Rough figures, taken from calculations and perturbed at random

At the approximate HSE06 level, a complex of a single N atom replacing S and the O-on-S substitution at nearest-neighbour separation in bulk 2H-MoS2 (remark: N_S–O_S(0) has its parts in two layers) shows a binding energy, neutral complex from neutral partners of 0.08 eV.

According to approximate HSE06, N on O's site next to Sr on Hf's site in polar orthorhombic HfO2 has a transition level above valence band (-1/-2) of 2.38 eV.

According to approximate HSE06, the interstitial Br atom with charge -1 in SiC [F-43m] (3C) (remark: The final single points moved r2SCAN's barrier by -0.14 eV, so it depends on the k-points, or on which electronic state a run finds) has a migration barrier (in all three dimensions) of 1.06 eV.

According to approximate HSE06, one F atom in an interstitial position paired with an extra H atom between lattice sites at nearest-neighbour distance in wurtzite GaN (remark: F_i–H_i can rearrange into a lower defect; F_i can rearrange into a lower defect) has a binding energy with pair and constituents neutral of 3.71 eV.

According to approximate r2SCAN, B atom at an interstitial site in TaN [P-6m2] (WC-type) has an energy barrier for diffusion (excluding formation) (within the (0 0 1) plane) of 0.8 eV.

According to approximate HSE06, the Ga_In-Zn_In complex in bixbyite In2O3 (remark: the host may rearrange around Ga_In–Zn_In(+1)) has a transition level above valence band (+1/0) of 0.02 eV.

At the approximate r2SCAN level, Ni-site Re with an adjacent Ni vacancy in NiSi2 [Fm-3m] (fluorite-type) (remark: The final single points moved r2SCAN's barrier by +0.30 eV, so it depends on the k-points, or on which electronic state a run finds; In r2SCAN the search met a form with two or more host atoms on other elements' sites, 2.6 eV under the path's top; The r2SCAN search in 96 sites also met a path whose top is at only about 2.8 eV) shows a migration barrier (in all three dimensions) of 4.71 eV.

At the approximate HSE06 level, the first-neighbour pair formed by Mg substituting for Si and a single P atom replacing Si in quartz (SiO2) [P3221] (remark: the host may rearrange around Mg_Si–P_Si(-3); Mg_Si–P_Si(-3) may not be converged) shows a binding energy at E_F = the conduction band's bottom of -0.26 eV.